However they are worded, all statements below give machine-learned estimates of the named method's results, not calculations or measurements. Some random noise has been added.

As for one Fe atom in an interstitial position next to Ca at a site normally held by W in bulk 2H-WS2, the complex binding energy (sum of the two neutral formation energies minus that of the neutral pair) with surrogate HSE06 comes out at 1.4 eV.
Within surrogate HSE06, the binding energy (energy released when two neutral defects form a neutral pair) for Fe at an interstitial site trapped at an empty W lattice site in bulk 2H-WS2 comes to 4.2 eV.
Using surrogate HSE06, we find that the pair binding energy (energy of the isolated neutral defects minus that of the neutral pair) for a defect pair in bulk hexagonal BN with a single Sr atom replacing B next to the Sb-on-N substitution is 3.61 eV.
If you need the defect binding energy (pair and separate parts all uncharged, positive means bound) for LaAlO3 (R-3c) with an extra Al atom between lattice sites sitting right next to one Sb atom in place of a host Al atom, surrogate HSE06 gives about 0.72 eV.
Modelling one F atom in place of a host O atom and B at a site normally held by Al in adjacent positions in the rhombohedral LaAlO3 lattice with surrogate HSE06, one finds that the neutral-pair binding energy is about 1.6 eV.
As for the C_Al substitutional defect and a single Ga atom replacing Al on neighbouring sites in α-Al2O3, the binding energy (separated minus paired, all defects neutral) with surrogate HSE06 comes out at about 1.17 eV.
We consider the Sc interstitial and C on the Zn sublattice on neighbouring sites in zinc-blende ZnTe, for which the surrogate HSE06 pair dissociation energy (energy needed to split the neutral pair into isolated neutral defects) is 2.0 eV.
Q: What is the surrogate HSE06 pairing energy (isolated neutral defects minus neutral pair, positive if bound) for the Si_O substitutional defect and Nb at an interstitial site in adjacent positions in the wurtzite ZnO lattice? A: 3.6 eV.
Note on a defect pair in LaAlO3 (R-3c) with a single Si atom replacing O next to the Ta_i defect: pair binding energy (energy of the isolated neutral defects minus that of the neutral pair) with surrogate HSE06 is 5.8 eV.
For Al2O3 (C2/m) with a single S interstitial sitting right next to a single N interstitial, we find the surrogate HSE06 pairing energy (isolated neutral defects minus neutral pair, positive if bound) to be 2.6 eV.
